EuBr2·6H2O (#150) by ML-HSE → ε∞ 2.5
BaAlF5 (P212121) by ML-r²SCAN → ε_elec from r2SCAN 2.2